At the ML-r2SCAN level, crystalline MoTa on amorphous HfO2, interfacial oxygen 4.5 nm⁻² (remark: a learned potential made the glass) shows an unrelaxed work of separation of 2.9 J m-2. At the ML-r2SCAN level, Al2Pt2Sc (P4/nmm) shows a K0 of 148 GPa. According to ML-r2SCAN, post-spinel Ru2NaO4 has a bulk resistivity at room temperature of 95 μΩ-cm. According to ML-r2SCAN+rVV10, Bi6Zr3Pu6Na6S28 (P21) has a predicted energy gap of 0.5 eV. According to ML-r2SCAN, TiCa6O8 (Fm-3m) (at 300 K) has a phonon thermal conductivity of the isotopically pure crystal of 8 W/mK. At the ML-r2SCAN level, AlCr8Ti3 (R3m) shows an E_f of 0.1 eV atom⁻¹. At the ML-r2SCAN level, Pd3In on amorphous HfO2, interfacial oxygen 7 nm⁻² (remark: a learned potential made the glass) shows an unrelaxed work of separation of 2.9 J m-2. According to ML-r2SCAN and r2SCAN+rVV10, Ba5AlGe3P5 (Cm) has a low-frequency dielectric constant of 18.